ML estimates (not first-principles results).

1. (010)-oriented Cr1 Nd1 Ru1 Se6 Sr1 surface in P2<sub>1</sub>: ML-r2SCAN surface formation energy 0.60 J/m2
2. (101)-oriented Cr10 Cu2 Ge6 Hf1 surface in Pmmm: ML-r2SCAN surface formation energy 1.50 J/m2
3. (201)-oriented Au1 Ga1 surface in P2<sub>1</sub>3: ML-r2SCAN surface formation energy 0.65 J/m2
4. (211)-oriented Fe1 Ni2 O16 Sr10 W1 surface in Imma: ML-r²SCAN+U surface formation energy 1.01 J/m2